Estimates, from a fitted model

Each compound, then its ML-estimated band gap [eV]
SnBa2S3: 2.34
Na0.01Ni0.99O: 3.85
Rb4La2Ti2Ag4S11: 1.75
EuFe4Ni3O12: 1.00
Sr3Ge(SbTe4)2: 0.41
Ge6IrC4: 1.36
Cs2AgBiI5Br: 1.99
Hg2.8Cd0.2Se2Cl2: 2.41
Dy2Se3: 1.82
Tl6SBr4: 2.08
Cu2ZnSn0.09Ge0.91S4: 2.05
Tl1.97Li0.03Sn3Sb2S10: 1.71
RbCaAsS4: 2.77
Li2HfMoO6: 3.18
Pt0.08Zn0.92S: 2.79
K1.8Rb0.2ReH9: 5.61
CsPr0.04Au0.96S2O8: 2.56
K0.05Na0.95SbS2: 1.72
Cs2Ti0.98Nb0.02Cu2Se4: 1.87
Sr0.95Yb0.05P3: 1.32
Sr2.92Ca0.08SbN: 1.17
Be0.3Zn0.7O (P63mc): 4.21
La3AlO6 (Cmc21): 5.71
Li0.5Ge0.8Si0.2Pb1.75S4: 2.10